All values below are estimates from a machine-learned model of what the named method would give, not calculations or measurements. Some random noise has been added.

For the Br–Pd complex (Br_S–Pd_W) in 2H-WS2, the binding energy Eb (neutral pair from neutral constituents, isolated defects minus complex) expected from ML-DFT-HSE06 is 2.3 eV.
Result for the Fe(110)/BaO-terminated cubic perovskite-structured BaTiO3(001) boundary decorated with 5.3e14 chlorine atoms per square centimetre (remark: this method failed a lab check: a work of adhesion's change between two substrates), ML-r2SCAN+rVV10 level, relaxed work of adhesion: about 0.6 J/m².
Going by ML-DFT-r2SCAN, the interfacial segregation energy for hydrogen at an interstitial site at the boundary between Si(110) and a film of Cu (remark: an idealized interface) should be about -1.14 eV.
Within ML-r2SCAN+rVV10, the relaxed adhesion energy (work per area to split the interface, minimized over which surface keeps the impurity) for Pd(111) on Hf-terminated orthorhombic perovskite-structured SrHfO3(101) with 0.57 ML of boron trapped beneath the film (remark: this method failed a lab check: a work of adhesion's change between two substrates) comes to 1.26 J/m².
Next is a vacancy decorated with four Ge on adjacent substitutional sites in diamond cubic Si (Fd-3m) with an interstitial boron atom attached, where ML-DFT-HSE06 puts the interstitial trapping energy (energy before capture minus energy after, neutral charge states throughout) at 6.33 eV.
For substitutional sulfur on the Si site at the buried interface of Cr-covered Si(100) (remark: an idealized interface), we find the ML-DFT-r2SCAN interface segregation energy to be about -2.1 eV.
Q: What is the ML-DFT-HSE06 binding energy of the added interstitial for a vacancy with one Te on neighbouring lattice sites in diamond cubic Si (#227) with the carbon interstitial attached (remark: all defects neutral)? A: about 4.9 eV.
The E_bind (neutral pair from neutral constituents, positive means attraction) that ML-DFT-HSE06 assigns to substitutional Ca on the Ge site next to substitutional Zr on the Si site (Ca_Ge–Zr_Si) in zinc blende Si₀.₅Ge₀.₅ (alloy with ordered site occupancy) is 2.3 eV.
Q: What is the ML-DFT-r2SCAN relaxed work of separation (impurity left on the energetically preferred surface) for Ce(111) in contact with Sr-terminated orthorhombic perovskite-structured SrHfO3(101) across an interface containing 3.8 atoms of magnesium per square nanometre (remark: not checked against measurements)? A: about 1.4 J/m².
Question: For an interface between Sn and Si(100) containing interstitial molybdenum (remark: an idealized interface), what is the dopant segregation energy (best interface site relative to the semiconductor interior, negative if the interface is preferred) in ML-DFT-r2SCAN? Answer: -1.11 eV.
